Machine-learning estimates for materials that may not exist

Formula & Symmetry & Theory & Piezoelectric voltage constant g$_{33}$ maximized over crystal orientation [mV m/N] \\
\hline
Sr4ScHO5 & I-4 & ML-r2SCAN and HSE06 & 40 \\
orthorhombic As$_2$SeO$_6$ & P2$_1$2$_1$2 & ML-r2SCAN+rVV10 and r2SCAN & 55 \\
Na2Zn5SnSeS7 & Pmn21 & ML-r2SCAN+rVV10 and r2SCAN & 75 \\
tetragonal Mg$_2$Pr$_2$GeO$_7$ & P$\bar{4}$2$_1$m & ML-r2SCAN & 24 \\
rhombohedral GaAl$_4$Si$_2$As$_5$ & R3m & ML-r2SCAN & 8 \\
orthorhombic PtPdAg$_2$S$_4$ & Fdd2 & ML-r2SCAN+rVV10 and r2SCAN & 48 \\
LiLuRh4O8 & F-43m & ML-r2SCAN & 16 \\
tetragonal Be$_3$ZnO$_4$ & I$\bar{4}$2m & ML-r2SCAN & 13 \\
rhombohedral Ge$_2$TeS & R3m & ML-r2SCAN+rVV10 and r2SCAN & 283 \\
monoclinic CdLi$_2$GeTe$_2$Se$_2$ & C2 & ML-r2SCAN+rVV10 and r2SCAN & 54 \\
cubic Y$_4$TlLiO$_8$ & F$\bar{4}$3m & ML-r2SCAN & 20 \\
triclinic NiAl$_4$Mg$_7$Sb$_4$O$_{24}$ & P1 & ML-r2SCAN & 14 \\
Ga5Sb3S3 & Pmm2 & ML-r2SCAN+rVV10 and r2SCAN & 58 \\
cubic AlIn$_3$P$_4$ & P$\bar{4}$3m & ML-r2SCAN & 3 \\
monoclinic PdCs$_3$F$_7$ & Cm & ML-r2SCAN & 88 \\
trigonal AgNiO$_3$ & P3$_1$ & ML-r2SCAN+U and HSE06 & 19 \\